Surrogate-model predictions

- RbAu(100)/CdSnP2(100): ML-r2SCAN+rVV10 W_sep 1.18 J/m2
- Sn(110)/Ir2P(100): ML-r2SCAN+rVV10 W_sep 3.75 J/m2
- C2/m Ni3Sn4(20-1) on Fm-3m AgBr(110): ML-r2SCAN+rVV10 (remark: this method failed a lab check: work of separation) W_sep 1.11 J/m2
- Pt2Ge3(100)/BeF2(10-11): ML-r2SCAN+rVV10 (remark: this method failed a lab check: work of separation) W_sep 0.62 J/m2
- V3B2(110)/Ta3AlC2(0001): ML-r2SCAN+rVV10 W_sep 6 J/m2
- Pm-3m MgAu(111) on R-3m Ba2PCl(01-12): ML-r2SCAN+rVV10 (remark: this method failed a lab check: work of separation) W_sep 1.03 J/m2
- NbIr(100)/Sr3BiN(110): ML-r2SCAN+rVV10 (remark: this method failed a lab check: work of separation) W_sep 1.8 J/m2
- TaN(10-10) (P-6m2)/fcc Co(100): ML-r2SCAN+rVV10 W_sep 3.23 J/m2
- Cr5B3(001)/Co2AlSi2(01-11): ML-r2SCAN+rVV10 W_sep 5.06 J/m2
- ZrW2(110)/IrO2(100): ML-r2SCAN+rVV10 W_sep 5.94 J/m2
- Fm-3m Co2FeAl(100) on Fm-3m NaCl(110): ML-r2SCAN+rVV10 (remark: this method failed a lab check: work of separation) W_sep 0.78 J/m2
- NbB(111)/Li(110): ML-r2SCAN+rVV10 W_sep 2.17 J/m2
- CoSi2(111)/Pt3Ge(101): ML-r2SCAN+rVV10 W_sep 3.3 J/m2
- P-3m1 La2O3(01-11) on P-3m1 SnSe2(0001): ML-r2SCAN+rVV10 W_sep 0.47 J/m2
- Fm-3m TiN(100) on I4/mmm Gd2BiO2(001): ML-r2SCAN+rVV10 W_sep 2.05 J/m2
- Nb3Au(110)/TiSb2(101): ML-r2SCAN+rVV10 W_sep 3.09 J/m2
- I41/amd Sn(101) on R-3m RbLaO2(0001): ML-r2SCAN+rVV10 (remark: this method failed a lab check: work of separation) W_sep 0.29 J/m2
- RuO2(101)/ThRh3(110): ML-r2SCAN+rVV10 W_sep 3.28 J/m2
- B13C2(0001)/AlInN2(010) [wurtzite (10-10)]: ML-r2SCAN+rVV10 (remark: this method failed a lab check: work of separation) W_sep 3.16 J/m2
- Cd(0001) on AlF3(10−10) (rhombohedral trifluoride structure): ML-r2SCAN+rVV10 (remark: this method failed a lab check: a work of adhesion's change between two substrates) W_sep 0.24 J/m2
- Pnma SrHfO3(010) on I-42m Cu2CdGeSe4(001): ML-r2SCAN+rVV10 W_sep 0.89 J/m2
- YGa2(0001)/cubic ZrO2(111): ML-r2SCAN+rVV10 (remark: this method failed a lab check: work of separation) W_sep 1.52 J/m2
- Pd(100)/AgGaSe2(110): ML-r2SCAN+rVV10 (remark: this method failed a lab check: work of separation) W_sep 2.2 J/m2
- Pm-3m NbIr3(100) on Fm-3m LiH(100): ML-r2SCAN+rVV10 (remark: this method failed a lab check: work of separation) W_sep 3.3 J/m2
- Cu(100)/MgMoN2(0001): ML-r2SCAN+rVV10 (remark: this method failed a lab check: work of separation) W_sep 2.16 J/m2
- Sn(100) on MgAl2O4(001) (spinel structure): ML-r2SCAN+rVV10 (remark: this method failed a lab check: a work of adhesion's change between two substrates) W_sep 0.46 J/m2
- LaPb3(100)/tetragonal MoO2(100): ML-r2SCAN+rVV10 W_sep 1.82 J/m2
- Tl2PtCl6(110)/RbHoSe2(10-11): ML-r2SCAN+rVV10 W_sep 0.44 J/m2
- KMgH3(100)/ZnGa2O4(110): ML-r2SCAN+rVV10 W_sep 0.86 J/m2
- P42/mnm MoO2(100) on Fm-3m Co2FeAl(100): ML-r2SCAN+rVV10 W_sep 2.12 J/m2
- LiTl(111)/Pb2ZrTiO6(110) [perovskite (100)]: ML-r2SCAN+rVV10 (remark: this method failed a lab check: work of separation) W_sep 1.5 J/m2
- Zr5Al3C(10-10)/AlInN2(010) [wurtzite (10-10)]: ML-r2SCAN+rVV10 (remark: this method failed a lab check: work of separation) W_sep 2.48 J/m2